Machine-learning estimates for known or invented materials (not simulated directly)

Cs1 Sc1 Se2 (No. 166) by ML-r²SCAN+rVV10 → Debye temperature from the mean phonon frequency 247 K
F4 Sb1 Tl1 (No. 14) by ML-r2SCAN meta-GGA → Debye temperature from the mean phonon frequency 377 K
SnSe (tin selenide) (No. 19) by ML-r²SCAN+rVV10 → Debye temperature from the mean phonon frequency 206 K
Ga5 Rh1 Y1 (No. 123) by ML-r2SCAN meta-GGA → Debye temperature from the mean phonon frequency 282 K
Ni5 Rh1 S8 (No. 216) by ML-r2SCAN meta-GGA → Debye temperature from the mean phonon frequency 484 K
CsAuSe (Cmcm) by ML-r²SCAN+rVV10 → Debye temperature from the mean phonon frequency 175 K
Ag2 Mo1 O6 S1 (No. 198) by ML-r2SCAN meta-GGA → Debye temperature from the mean phonon frequency 735 K
Co1 P1 Zn1 (No. 189) by ML-r2SCAN meta-GGA → Debye temperature from the mean phonon frequency 432 K
Hf1 Nb9 O30 Sn1 Sr2 Tl3 (No. 194) by ML-r2SCAN meta-GGA → Debye temperature from the mean phonon frequency 643 K
Ca1 Ge1 Ni1 (No. 129) by ML-r2SCAN meta-GGA → Debye temperature from the mean phonon frequency 303 K
YZnAl (P-62m) by ML-r2SCAN meta-GGA → Debye temperature from the mean phonon frequency 328 K
As1 O3 Sb1 (No. 62) by ML-r²SCAN+rVV10 → Debye temperature from the mean phonon frequency 619 K